These calculated values have been blurred a little, so none is exact

Within approximate HSE06, aluminum in place of one silicon atom paired with magnesium on the silicon site in quartz (SiO2) [P3221] (remark: the host may rearrange around Al_Si–Mg_Si(0); the host may rearrange around Mg_Si(0)) is found to have a binding energy in the neutral charge state of 2.14 eV.
A Ti_Hf substitution next to an extra, interstitial H atom in ferroelectric orthorhombic HfO2 was studied in approximate HSE06, where its ε(+1/0) − E_V equals 3.13 eV.
Within approximate HSE06, substitutional B on the Si sublattice next to a F_i interstitial in 4H-SiC [P63mc] (remark: B_Si–F_i can rearrange into a lower defect) is found to have a depth of the 0/-2 level below the CBM of 0.77 eV.
Within approximate HSE06, S on the O sublattice and S on the O sublattice side by side in β-Ga2O3 is found to have a complex binding energy with E_F at the conduction band's bottom of -0.2 eV.
Within approximate HSE06, the Zn_Al-V_N pair in wurtzite AlN [P63mc] is found to have a thermodynamic -1/-2 level above the valence band of 5.05 eV.
One B atom in place of a host Ga atom paired with one Li atom in place of a host Ga atom at nearest-neighbour distance in wurtzite GaN [P63mc] was studied in approximate HSE06 (remark: the host may rearrange around B_Ga–Li_Ga(+1)), where its energy of the +1/0 transition above the valence band top equals 0.14 eV.